amorphous SiO2/HfO2 with an oxide layer of Rb was studied in ML-r2SCAN (remark: a learned potential made the glass; this method failed a lab check; the HfO2 is largely crystalline), where its ΔVt equals -2.192 V.
amorphous SiO$_{2}$/HfO$_{2}$ with a mixed-oxide dipole layer (75% Cs, 25% Ga) was studied in ML-r2SCAN (remark: a learned potential made the glass; this method failed a lab check; the HfO2 is largely crystalline), where its ΔVt equals -1.750 V.
Within ML-r2SCAN, amorphous SiO$_{2}$/HfO$_{2}$ with a mixed-oxide dipole layer (75% Al, 25% Tl) (remark: a learned potential made the glass; this method failed a lab check; the HfO2 is largely crystalline) is found to have a ΔVt of -0.313 V.
Within ML-r2SCAN, amorphous SiO$_{2}$/HfO$_{2}$ with a mixed-oxide dipole layer (75% Yb, 25% Y) (remark: a learned potential made the glass; this method failed a lab check; the HfO2 is largely crystalline) is found to have a ΔVt of -0.297 V.
Within ML-r2SCAN, amorphous SiO$_{2}$/HfO$_{2}$ with a mixed-oxide dipole layer (75% Cs, 25% La) (remark: a learned potential made the glass; this method failed a lab check; the HfO2 is largely crystalline) is found to have a ΔVt of -1.866 V.
Within ML-r2SCAN, amorphous SiO$_{2}$/HfO$_{2}$ with a mixed-oxide dipole layer (75% U, 25% Ca) (remark: a learned potential made the glass; this method failed a lab check; the HfO2 is largely crystalline) is found to have a ΔVt of -0.289 V.
Within ML-r2SCAN, amorphous SiO$_{2}$/HfO$_{2}$ with a mixed-oxide dipole layer (75% Ga, 25% Ba) (remark: a learned potential made the glass; this method failed a lab check; the HfO2 is largely crystalline) is found to have a ΔVt of -0.409 V.
Within ML-r2SCAN, amorphous SiO$_{2}$/HfO$_{2}$ with a mixed-oxide dipole layer (75% Pb, 25% Ta) (remark: a learned potential made the glass; this method failed a lab check; the HfO2 is largely crystalline) is found to have a ΔVt of -0.729 V.
amorphous SiO2/HfO2 with an oxide layer of 75% Zr and 25% Mo was studied in ML-r2SCAN (remark: a learned potential made the glass; this method failed a lab check; the HfO2 is largely crystalline), where its ΔVt equals -0.143 V.
amorphous SiO$_{2}$/HfO$_{2}$ with a mixed-oxide dipole layer (75% Nb, 25% In) was studied in ML-r2SCAN (remark: a learned potential made the glass; this method failed a lab check; the HfO2 is largely crystalline), where its ΔVt equals -0.177 V.
amorphous SiO$_{2}$/HfO$_{2}$ with a mixed-oxide dipole layer (75% Cs, 25% Lu) was studied in ML-r2SCAN (remark: a learned potential made the glass; this method failed a lab check; the HfO2 is largely crystalline), where its ΔVt equals -1.739 V.
amorphous SiO$_{2}$/HfO$_{2}$ with a mixed-oxide dipole layer (75% W, 25% Ag) was studied in ML-r2SCAN (remark: a learned potential made the glass; this method failed a lab check; the HfO2 is largely crystalline), where its ΔVt equals -0.519 V.
Within ML-r2SCAN, amorphous SiO2/HfO2 with an oxide layer of 50% Na and 50% V (remark: a learned potential made the glass; this method failed a lab check; the HfO2 is largely crystalline) is found to have a ΔVt of -1.096 V.
the a-SiO$_{2}$/ytterbium oxide/a-HfO$_{2}$ heterostructure was studied in ML-r2SCAN (remark: a learned potential made the glass; this method failed a lab check; the HfO2 is largely crystalline), where its ΔVt equals -0.253 V.
amorphous SiO$_{2}$/HfO$_{2}$ with a mixed-oxide dipole layer (75% Li, 25% Ti) was studied in ML-r2SCAN (remark: a learned potential made the glass; this method failed a lab check; the HfO2 is largely crystalline), where its ΔVt equals -0.780 V.
amorphous SiO$_{2}$/HfO$_{2}$ with a mixed-oxide dipole layer (50% Ge, 50% Ga) was studied in ML-r2SCAN (remark: a learned potential made the glass; this method failed a lab check; the HfO2 is largely crystalline), where its ΔVt equals 0.061 V.
an amorphous SiO$_{2}$/HfO$_{2}$ stack with a layer of thallium oxide at a cation areal density of 10.9×10¹⁴ cm⁻² was studied in ML-r2SCAN (remark: a learned potential made the glass; this method failed a lab check; the HfO2 is largely crystalline), where its ΔVt equals -1.157 V.
Within ML-r2SCAN, amorphous SiO$_{2}$/HfO$_{2}$ with a mixed-oxide dipole layer (75% Pb, 25% Rb) (remark: a learned potential made the glass; this method failed a lab check; the HfO2 is largely crystalline) is found to have a ΔVt of -1.283 V.
amorphous SiO$_{2}$/HfO$_{2}$ with a mixed-oxide dipole layer (75% Li, 25% Sn) was studied in ML-r2SCAN (remark: a learned potential made the glass; this method failed a lab check; the HfO2 is largely crystalline), where its ΔVt equals -0.705 V.
amorphous SiO2/HfO2 with an oxide layer of 75% Zr and 25% La was studied in ML-r2SCAN (remark: a learned potential made the glass; this method failed a lab check; the HfO2 is largely crystalline), where its ΔVt equals -0.257 V.
amorphous SiO2/HfO2 with an oxide layer of 75% C and 25% Po was studied in ML-r2SCAN (remark: a learned potential made the glass; this method failed a lab check; the HfO2 is largely crystalline), where its ΔVt equals -1.037 V.
Within ML-r2SCAN, amorphous SiO$_{2}$/HfO$_{2}$ with a mixed-oxide dipole layer (75% Tb, 25% Pm) (remark: a learned potential made the glass; this method failed a lab check; the HfO2 is largely crystalline) is found to have a ΔVt of -0.452 V.
Within ML-r2SCAN, amorphous SiO$_{2}$/HfO$_{2}$ with a mixed-oxide dipole layer (50% Li, 50% Th) (remark: a learned potential made the glass; this method failed a lab check; the HfO2 is largely crystalline) is found to have a ΔVt of -0.705 V.
Within ML-r2SCAN, amorphous SiO2/HfO2 with an oxide layer of Gd (remark: a learned potential made the glass; this method failed a lab check; the HfO2 is largely crystalline) is found to have a ΔVt of -0.446 V.
amorphous SiO2/HfO2 with an oxide layer of 75% Yb and 25% Nb was studied in ML-r2SCAN (remark: a learned potential made the glass; this method failed a lab check; the HfO2 is largely crystalline), where its ΔVt equals -0.135 V.
the a-SiO$_{2}$/a-HfO$_{2}$ interface with Ac–Tm oxide interlayer (cation ratio 50:50, total cation dose 10.9×10¹⁴ cm⁻²) was studied in ML-r2SCAN (remark: a learned potential made the glass; this method failed a lab check; the HfO2 is largely crystalline), where its ΔVt equals -0.433 V.
amorphous SiO2/HfO2 with an oxide layer of 50% Be and 50% Po was studied in ML-r2SCAN (remark: a learned potential made the glass; this method failed a lab check; the HfO2 is largely crystalline), where its ΔVt equals -0.630 V.
amorphous SiO$_{2}$/HfO$_{2}$ with a mixed-oxide dipole layer (75% Dy, 25% Sr) was studied in ML-r2SCAN (remark: a learned potential made the glass; this method failed a lab check; the HfO2 is largely crystalline), where its ΔVt equals -0.622 V.
Within ML-r2SCAN, amorphous SiO$_{2}$/HfO$_{2}$ with a mixed-oxide dipole layer (75% Ba, 25% Pm) (remark: a learned potential made the glass; this method failed a lab check; the HfO2 is largely crystalline) is found to have a ΔVt of -1.193 V.
the a-SiO$_{2}$/thallium oxide/a-HfO$_{2}$ heterostructure was studied in ML-r2SCAN (remark: a learned potential made the glass; this method failed a lab check; the HfO2 is largely crystalline), where its ΔVt equals -1.157 V.